Estimated by a model fitted to DFT

According to ML-r2SCAN+rVV10, a barium zincate (10-10) (P3_121)/Ba2NF (0001) (R-3m) junction has a work of interfacial separation of 0.93 J m⁻². At the ML-r2SCAN+rVV10 level, a Ta2AlC (0001) (P6_3/mmc)/cuprous oxide (111) (Pn-3m) junction (remark: this method failed a lab check: work of separation) shows a work of interfacial separation of 3.73 J m⁻². At the ML-r2SCAN+rVV10 level, a gold (100) (Fm-3m)/AuSn (0001) (P6_3/mmc) junction shows a work of interfacial separation of 2 J m⁻². At the ML-r2SCAN+rVV10 level, a hafnium disilicide (021) (Cmcm)/TmAu (110) (Pm-3m) junction shows a work of interfacial separation of 2.51 J m⁻². At the ML-r2SCAN+rVV10 level, a Cu2SnTe3 (121) (Imm2)/zinc telluride (110) (F-43m) junction (remark: this method failed a lab check: work of separation) shows a work of interfacial separation of 0.43 J m⁻². At the ML-r2SCAN+rVV10 level, a sodium bromide (100) (Fm-3m)/RbLuSe2 (0001) (R-3m) junction shows a work of interfacial separation of 0.19 J m⁻². At the ML-r2SCAN+rVV10 level, Im-3m Mo(110) on Pm-3m TiTc(110) shows a work of interfacial separation of 6.39 J m⁻². According to ML-r2SCAN+rVV10, an AlTi4N3 (0001) (P6_3/mmc)/ruthenium ditelluride (111) (Pa-3) junction (remark: this method failed a lab check: work of separation) has a work of interfacial separation of 3.22 J m⁻². At the ML-r2SCAN+rVV10 level, an Ir4Si5 (10-1) (P2_1/m)/tantalum hemicarbide (10-10) (P-3m1) junction shows a work of interfacial separation of 4.72 J m⁻². At the ML-r2SCAN+rVV10 level, a Sc3InN (110) (Pm-3m)/dihafnium silicide (001) (I4/mcm) junction shows a work of interfacial separation of 2.26 J m⁻². According to ML-r2SCAN+rVV10, an Y4C5 (110) (Pbam)/cadmium tin phosphide (110) (I-42d) junction (remark: this method failed a lab check: work of separation) has a work of interfacial separation of 1.66 J m⁻². According to ML-r2SCAN+rVV10, a LaPb3 (100) (Pm-3m)/MgAu (110) (Pm-3m) junction has a work of interfacial separation of 1.45 J m⁻². At the ML-r2SCAN+rVV10 level, Sb(0001) on V-ended V3Si(001) (A15 structure) (remark: this method has passed no lab check, and failed one on pairs that react) shows a work of separation (WoS) of 2.2 J m⁻². At the ML-r2SCAN+rVV10 level, a Cu3Au (110) (Pm-3m)/Pt3Si (110) (C2/m) junction shows a work of interfacial separation of 3.13 J m⁻². According to ML-r2SCAN+rVV10, a dimolybdenum nitride (001) (I4_1/amd)/thorium monoselenide (100) (Fm-3m) junction has a work of interfacial separation of 2.14 J m⁻². According to ML-r2SCAN+rVV10, Im-3m Ta(110) on Pnma PrScO3(001) (remark: this method failed a lab check: work of separation) has a work of interfacial separation of 2.45 J m⁻².